These calculated values have been blurred a little, so none is exact.

For a system consisting of Pt3Pb on 4H-SiC(000-1) (remark: this method failed its lab check), the approximate r²SCAN with HSE06 band edges Schottky barrier to the valence band is 2.1 eV.
If you need the Schottky barrier to the valence band for a HfTi gate on a-ZrO₂ (remark: a learned potential made the glass; doubtful), approximate r²SCAN with HSE06 band edges gives about 4.81 eV.
We consider a film of ZrBi on GaN (0001̄) (remark: this method failed its lab check), for which the approximate r²SCAN with HSE06 band edges Schottky barrier to the valence band is about 2.8 eV.
The short answer is that the approximate r²SCAN+rVV10 with HSE06 band edges Schottky barrier to the valence band for a NbP (101)/B₄C (010) stack (remark: this method failed a lab check: a barrier's change between two metals on one substrate) is 2.51 eV.
[approximate r²SCAN with HSE06 band edges] The Schottky barrier to the valence band for a film of Nb₄N₅ on 4H-SiC (0001̄) (remark: this method failed its lab check) is about 0.89 eV.
Approximate r²SCAN with HSE06 band edges Schottky barrier to the valence band for a film of CaSi on Si (001), with interfacial La (remark: this method failed its lab check): about 0.9 eV.
